Machine-learning estimates, not calculations

ML-HSE06 gives substitutional Y on the Hf site in the first coordination shell of a vacancy on the Hf sublattice in monoclinic HfO2 (P21/c) a binding energy (positive if they attract) (Y_Hf(-1) + v_Hf(+1) → Y_Hf–v_Hf(0)) of 0.67 eV.

ML-estimated HSE06 predicts that Ta in place of one Zr atom paired with W on the Zr site in monoclinic ZrO2 has a neutral binding energy of 0.14 eV.